Machine-learning estimates, not calculations

ML-predicted r²SCAN+rVV10 run on cubic CoSi(100)/cubic ScB12(110) interface finished: work per unit area to separate the interface into two free surfaces = 3.5 J m-2
ML-predicted r²SCAN+rVV10 run on P63/mcm Y5Ge3(10-10) on P213 FeSi(110) (remark: this method failed a lab check: work of separation) finished: work per unit area to separate the interface into two free surfaces = 3.3 J m-2
ML-predicted r²SCAN+rVV10 run on cubic Laves phase YPt2(111)/cubic Fe(100) interface finished: work per unit area to separate the interface into two free surfaces = 3.3 J m-2
ML-predicted r²SCAN+rVV10 run on cubic BeSe(110)/trigonal GeO2(10-10) interface finished: work per unit area to separate the interface into two free surfaces = 2 J m-2
ML-predicted r²SCAN+rVV10 run on tetragonal TaO2(100)/L12 Ni3Si(110) interface finished: work per unit area to separate the interface into two free surfaces = 2 J m-2
ML-predicted r²SCAN+rVV10 run on hexagonal Cr2AlC(0001)/TiO2(101) (I41/amd) interface (remark: this method failed a lab check: work of separation) finished: work per unit area to separate the interface into two free surfaces = 2.3 J m-2
ML-predicted r²SCAN+rVV10 run on rhombohedral CaSnF6(01-12)/orthorhombic Zn2SnO4(101) [spinel (111)] interface finished: work per unit area to separate the interface into two free surfaces = 0.6 J m-2
ML-predicted r²SCAN+rVV10 run on Ce(001)–molybdite-structured MoO3(100) interface (remark: this method failed a lab check: a work of adhesion's change between two substrates) finished: reversible work per unit area to separate the interface into two free surfaces = 4.7 J m-2
ML-predicted r²SCAN+rVV10 run on tetragonal Zr2Ni(101)/tetragonal Nb4O5(101) interface finished: work per unit area to separate the interface into two free surfaces = 3.7 J m-2
ML-predicted r²SCAN+rVV10 run on tetragonal Ni3P(110)/cubic TiRu(110) interface finished: work per unit area to separate the interface into two free surfaces = 4 J m-2
ML-predicted r²SCAN+rVV10 run on cubic NdB6(111)/tetragonal Sn(101) interface finished: work per unit area to separate the interface into two free surfaces = 1 J m-2
ML-predicted r²SCAN+rVV10 run on cubic Laves phase NdPt2(110)/cubic LaAlO3(110) interface (remark: this method failed a lab check: work of separation) finished: work per unit area to separate the interface into two free surfaces = 1.7 J m-2